Surrogate-model predictions

I4/m Nb5Te4(110) on P63/mmc Mg(10-10) by ML-estimated r2SCAN+rVV10 -> work of separation 0.79 J/m2
film of trigonal SiO2 (10-11) on BiO2 (111) by ML-estimated r2SCAN+rVV10 -> work of separation 2.24 J/m2
film of Nb5Se4 (110) on BaBr2 (100) by ML-estimated r2SCAN+rVV10 (remark: this method failed a lab check: work of separation) -> work of separation 0.4 J/m2
P6422 TaSi2(10-10) on Pnma CoB(210) by ML-estimated r2SCAN+rVV10 -> work of separation 3.57 J/m2
Ba (110)/antifluorite-type Na2O (111) by ML-estimated r2SCAN+rVV10 (remark: this method failed a lab check: a work of adhesion's change between two substrates) -> work of separation 0.42 J/m2
Pnma Co2Si(100) on Fm-3m RbBr(110) by ML-estimated r2SCAN+rVV10 (remark: this method failed a lab check: work of separation) -> work of separation 0.82 J/m2
film of YPt2 (110) on CuBr (110) by ML-estimated r2SCAN+rVV10 (remark: this method failed a lab check: work of separation) -> work of separation 1.43 J/m2
film of LiI (100) on SrF2 (111) by ML-estimated r2SCAN+rVV10 -> work of separation 0.35 J/m2
film of CuBSe2 (101) on BiAlO3 (11-20) by ML-estimated r2SCAN+rVV10 -> work of separation 1.1 J/m2
film of In (110) on Mo (111) by ML-estimated r2SCAN+rVV10 -> work of separation 2.92 J/m2
Fm-3m NbC(100) on I222 Ag2BaSnS4(001) by ML-estimated r2SCAN+rVV10 (remark: this method failed a lab check: work of separation) -> work of separation 0.74 J/m2
film of Ta2C (0001) on B6O (01-12) by ML-estimated r2SCAN+rVV10 (remark: this method failed a lab check: work of separation) -> work of separation 4.24 J/m2
film of Ni3Si (110) on Ag (100) by ML-estimated r2SCAN+rVV10 -> work of separation 2.79 J/m2
film of TiN (100) on MnGa (001) by ML-estimated r2SCAN+rVV10 -> work of separation 2.5 J/m2
film of LaRu2 (111) on Rh (111) by ML-estimated r2SCAN+rVV10 -> work of separation 3.65 J/m2
film of PaAs2 (001) on CaMg2Sb2 (0001) by ML-estimated r2SCAN+rVV10 (remark: this method failed a lab check: work of separation) -> work of separation 0.83 J/m2
film of Ta3AlC2 (0001) on LaRh2 (111) by ML-estimated r2SCAN+rVV10 -> work of separation 3.46 J/m2
Ni (001)/GeO2 (101) (rutile type) by ML-estimated r2SCAN+rVV10 (remark: this method failed a lab check: a work of adhesion's change between two substrates) -> work of separation 2.23 J/m2
film of MgAu (111) on ZnTiO3 (0001) by ML-estimated r2SCAN+rVV10 (remark: this method failed a lab check: work of separation) -> work of separation 1.92 J/m2
film of Ni5Ge3 (100) on In (101) by ML-estimated r2SCAN+rVV10 -> work of separation 2.4 J/m2
film of YPt3 (111) on hexagonal BN (0001) by ML-estimated r2SCAN+rVV10 (remark: this method failed a lab check: work of separation) -> work of separation 0.53 J/m2
Pm-3m NbIr3(111) on R-3m Sr3V2O8(0001) by ML-estimated r2SCAN+rVV10 (remark: this method failed a lab check: work of separation) -> work of separation 1.28 J/m2
La (001)/scheelite-type BaWO4 (101) by ML-estimated r2SCAN+rVV10 (remark: this method failed a lab check: a work of adhesion's change between two substrates) -> work of separation 0.8 J/m2
film of tetragonal GeO2 (100) on BaMg2As2 (10-11) by ML-estimated r2SCAN+rVV10 -> work of separation 0.73 J/m2
film of Pr2O2Te (103) on Rh2S3 (010) by ML-estimated r2SCAN+rVV10 -> work of separation 1.1 J/m2
film of Cs2TeCl6 (111) on Cu2CdGeS4 (010) by ML-estimated r2SCAN+rVV10 -> work of separation 0.24 J/m2
Al (001)/TiO2 (001) (brookite type) by ML-estimated r2SCAN+rVV10 (remark: this method failed a lab check: a work of adhesion's change between two substrates) -> work of separation 1.32 J/m2
I4/mmm WSi2(110) on P-3m1 CaZn2As2(10-11) by ML-estimated r2SCAN+rVV10 (remark: this method failed a lab check: work of separation) -> work of separation 1.47 J/m2
P-3m1 CaMg2N2(0001) on F-43m SiC(110) by ML-estimated r2SCAN+rVV10 -> work of separation 2.25 J/m2
film of hexagonal NbN (10-11) on BiS2 (110) by ML-estimated r2SCAN+rVV10 (remark: this method failed a lab check: work of separation) -> work of separation 3.47 J/m2
film of Zr2Si (211) on Zr2Ni (211) by ML-estimated r2SCAN+rVV10 -> work of separation 3.68 J/m2
film of CaS (100) on UO3 (100) by ML-estimated r2SCAN+rVV10 -> work of separation 0.61 J/m2